At the ML-r²SCAN level, Ca3Ni2Al7 [R-3m] shows an estimated band gap of 0.00 eV.